These calculated values have been blurred a little, so none is exact

approximate HSE06 predicts that Mg on Al's site next to Mg on Al's site in wurtzite AlN has a location of ε(0/-1) above the valence band edge of 0.65 eV. approximate HSE06 predicts that B in place of one C atom paired with a B_Si substitution in 4H-SiC (space group P63mc) has a ε(-1/-2) − E_V of 2.04 eV.